Neural-network predictions for real and hypothetical materials (not first-principles results):

| crystal | space group | case | method | migration barrier [eV] |
|---|---|---|---|---|
| TiSiO4 | I-4m2, No. 119 | migration of the Ti interstitial, ion charge: 4, path: the easiest | ML-r²SCAN on a learned potential's paths | 1.95 |
| Cd4SeS3 | P-43m, No. 215 | S vacancy (V_{S}) diffusion, ion charge: -2, path: the easiest | ML-r²SCAN on a learned potential's paths | 1.21 |
| Zn2SnS4 | I-4, No. 82 | migration of the Zn interstitial, ion charge: 1, path: the easiest | ML-r²SCAN on a learned potential's paths | 0.96 |
| Mn7Mo | Im-3m, No. 229 | Mn vacancy (V_{Mn}) diffusion, path: the easiest | ML-r²SCAN on a learned potential's paths | 0.62 |
| Nd2CuO4 | I4/mmm, No. 139 | O vacancy (V_{O}) diffusion, ion charge: -2, path: the easiest | ML-HSE06 on a learned potential's paths | 0.76 |
| HoRh3C | Pm-3m | C migration by the interstitial mechanism, path: the easiest | ML-r²SCAN on a learned potential's paths | 1.53 |
| SiC2 | P63/mmc | C migration by the vacancy mechanism, path: the easiest | ML-r²SCAN on a learned potential's paths | 1.52 |
| Gd2MgThO6 | Cmc2_1, No. 36 | O vacancy (V_{O}) diffusion, ion charge: -2, path: the easiest | ML-HSE06 on a learned potential's paths | 0.54 |
| Lu2Zr19Ti3N27 | P-3m1, No. 164 | N vacancy (V_{N}) diffusion, path: the easiest | ML-r²SCAN on a learned potential's paths | 2.49 |
| Al | Im-3m, No. 229 | migration of the Al interstitial, path: the easiest | ML-r²SCAN on a learned potential's paths | 0.06 |
| Nb16Si17N34 | F-43m, No. 216 | migration of the Nb interstitial, path: the easiest | ML-r²SCAN on a learned potential's paths | 1.98 |
| MgIr | C2/m, No. 12 | Mg vacancy (V_{Mg}) diffusion, path: the easiest | ML-r²SCAN on a learned potential's paths | 0.77 |
| Ba5PdAg | P2_1/m, No. 11 | migration of the Pd interstitial, path: the easiest | ML-r²SCAN on a learned potential's paths | 0.53 |
| Nb10CoB7 | Immm | B migration by the interstitial mechanism, path: the easiest | ML-r²SCAN on a learned potential's paths | 1.46 |
| ZnTe | P6_3mc, No. 186 | migration of the Te interstitial, path: the easiest | ML-HSE06 on a learned potential's paths | 0.19 |
| Cu2HgGeS4 | Pmn2_1, No. 31 | Cu vacancy (V_{Cu}) diffusion, ion charge: 1, path: the easiest | ML-r²SCAN on a learned potential's paths | 0.97 |
| Rb3Y(BO3)2 | P-3m1 | O migration by the vacancy mechanism, charge: -2, path: the easiest | ML-HSE06 on a learned potential's paths | 0.69 |
| Ga2AlS4 | R-3m, No. 166 | migration of the Ga interstitial, ion charge: 2, path: the easiest | ML-HSE06 on a learned potential's paths | 0.67 |
| TiTaC2 | P4/mmm, No. 123 | C vacancy (V_{C}) diffusion, path: the easiest | ML-r²SCAN on a learned potential's paths | 4.11 |
| Sr2Pt2Ru | Fdd2 | Sr migration by the vacancy mechanism, path: the easiest | ML-r²SCAN on a learned potential's paths | 0.81 |
| In6IrO12 | R-3, No. 148 | In vacancy (V_{In}) diffusion, ion charge: 3, path: the easiest | ML-HSE06 on a learned potential's paths | 1.84 |
| Sm2ThS5 | Pnma | Th migration by the interstitial mechanism, charge: 3, path: the easiest | ML-HSE06 on a learned potential's paths | 1.57 |
| GdTiSiO5 | P-1 | O migration by the vacancy mechanism, charge: -2, path: the easiest | ML-r²SCAN on a learned potential's paths | 0.75 |
| SrZrO3 | Pm-3m | Sr migration by the interstitial mechanism, charge: 2, path: the easiest | ML-r²SCAN on a learned potential's paths | 1.10 |